# Surrogate-model predictions for known or invented materials

- triclinic Bi₆Ca₃Mo₂O₁₈W [P-1]: ML-r2SCAN+U effective mass of holes 6.4 m_e
- monoclinic CaCl₅FrSr [C2/c]: ML-r2SCAN+rVV10 effective mass of holes 6.1 m_e
- monoclinic Al₂H₃NbO₇ [C2/m]: ML-r2SCAN meta-GGA effective mass of holes 4.2 m_e
- monoclinic F₅LiSi [C2/c]: ML-r2SCAN meta-GGA effective mass of holes 10.6 m_e
- Ge2ON2 [C2/c]: ML-r2SCAN meta-GGA effective mass of holes 2.53 m_e
- In2CuCl7 [I4/mmm]: ML-r2SCAN+rVV10 effective mass of holes 7.0 m_e
- Li7Al5O12 [C2]: ML-r2SCAN+U effective mass of holes 6.0 m_e
- rhombohedral BiBr₆Cu₂Rb [R-3]: ML-r2SCAN+rVV10 effective mass of holes 12.9 m_e
- monoclinic AuCl₆HgK₂ [C2/m]: ML-r2SCAN+rVV10 effective mass of holes 4.2 m_e
- Li3TaSe2S2 [P63/mmc]: ML-r2SCAN meta-GGA effective mass of holes 0.87 m_e
- hexagonal CCsO₄Sc [P-62m]: ML-r2SCAN+rVV10 effective mass of holes 3.9 m_e
- rhombohedral I₆Mg₂Sn [R3m]: ML-r2SCAN+rVV10 effective mass of holes 1.22 m_e
- monoclinic Ga₂SiTe₅ [C2/m]: ML-HSE06 with spin-orbit coupling where it matters, averaged at 300 K, over all directions average hole effective mass (HSE06) 0.55 m_e
- rhombohedral CaCuOsP₃Te₁₂ [R3c]: ML-r2SCAN+U effective mass of holes 1.49 m_e
- LuCuS2 [P31m]: ML-r2SCAN meta-GGA effective mass of holes 0.82 m_e
- C18H8Cd2N4O4 [P-1]: ML-r2SCAN+rVV10 effective mass of holes 5.0 m_e
- Ca3Hf2Zr4Ti3O21 [R-3]: ML-r2SCAN meta-GGA effective mass of holes 3.3 m_e
- tetragonal SBN50 (BaSrNb₄O₁₂) [I4/m]: ML-r2SCAN meta-GGA effective mass of holes 3.7 m_e
- CdCe2Se2F4 [I4/mmm]: ML-r2SCAN meta-GGA effective mass of holes 5.4 m_e
- double perovskite AgBr₆Cs₂Fe: ML-r2SCAN+rVV10 effective mass of holes 0.52 m_e
- Ra5Si2N6 [Cmc21]: ML-r2SCAN meta-GGA effective mass of holes 2.21 m_e
- rhombohedral BiCo₂O₆Sc [R3]: ML-r2SCAN+U effective mass of holes 3.8 m_e
- monoclinic C₅H₅MgGa [P2₁/c]: ML-r2SCAN+rVV10 effective mass of holes 2.74 m_e
- triclinic Cl₁₀La₆Os [P-1]: ML-r2SCAN+rVV10 effective mass of holes 2.97 m_e
- monoclinic C₁₂H₁₉NO₄ [P2₁]: ML-r2SCAN+rVV10 effective mass of holes 12.3 m_e
- cubic NpS₈Sr₆ [Fm-3m]: ML-r2SCAN meta-GGA effective mass of holes 7.2 m_e
- monoclinic BaF₇Ta [P2₁/c]: ML-r2SCAN meta-GGA effective mass of holes 21.0 m_e
- monoclinic Cr₆F₂₄In₃V₂ [P2₁/c]: ML-r2SCAN+U effective mass of holes 17.4 m_e
- orthorhombic F₆In₃Sc [Fmmm]: ML-r2SCAN meta-GGA effective mass of holes 0.82 m_e
- ThNCl [P4/nmm]: ML-r2SCAN meta-GGA effective mass of holes 1.24 m_e
- rhombohedral AgLuNpO₆Pu [R-3m]: ML-r2SCAN meta-GGA effective mass of holes 9.6 m_e
- monoclinic Ge₂IrRhTa₂ [Pm]: ML-r2SCAN+rVV10 effective mass of holes 0.85 m_e